Estimates, from a fitted model

For each compound: ML-estimated fundamental band gap [eV]; ML-estimated heat of formation [eV/atom]; ML-estimated thermal conductivity [W/(cm K)]
Ag₀.₉₆InTe₀.₅Se₁.₅ = 1.13 -0.42 0.0072
InSe₀.₃Te₀.₇ = 0.49 -0.44 0.0074
Sn₀.₉In₀.₁O₂ = 3.88 -1.96 0.323
La₂NaSbO₆ (space group P2₁/c) = 4.11 -2.90 0.0236
La₀.₅Ba₀.₅TiO₃ = 3.18 -3.52 0.0441
Sr₃Sb₂O₅F₄ = 3.79 -2.93 0.0185
In₅As₂.₂₅P₀.₇₅O₃ = 0.97 -0.93 0.0316
Zn₀.₉₉Mn₀.₀₁S = 3.67 -1.05 0.156
Cd₀.₂Zn₀.₅O₀.₈Se₀.₅ = 2.80 -1.10 0.0190
PbMnSm₂O₆ (space group P2₁/c) = 1.64 -2.72 0.0146
CH₅N₂InBr₃ = 3.02 -0.49 0.0102
CaTi₀.₆Hf₀.₄O₃ = 3.56 -3.54 0.0272
CH5N2Sn0.85Sb0.15Br3 = 2.38 -0.39 0.0113
RbHSe (rubidium hydrogen selenide) = 3.63 -0.81 0.0149
Si₀.₉₄Ge₀.₀₆C = 2.83 -0.34 1.46
Re₂SnO₆ = 0.78 -1.70 0.132
AlCa₃As₃ = 1.43 -1.17 0.0194
V₃Ho₄Te₃Se₄S₄ = 0.36 -1.45 0.0103
Tl₄Sb₂TeS₇ = 1.49 -0.29 0.00465
CaZrO₀.₄₂S₂.₅₈ (space group Pnma) = 2.35 -2.26 0.0171
Sn₀.₉₈Ti₀.₀₂O₂ (space group P4₂/mnm) = 3.82 -2.02 0.70
Fe2Nb2O7Br2 = 1.85 -2.12 0.0305
CoFeBa₅Se₄Cl₇ = 2.16 -2.16 0.0096
Al₀.₃₉Yb₁.₆₁Se₃ = 1.41 -1.79 0.0098